* SiO2/HfO2 (amorphous, oxide dipole layer with B/Sn = 50/50): ML-r2SCAN (remark: a learned potential made the glass; this method failed a lab check; the HfO2 is largely crystalline) threshold shift -0.08 V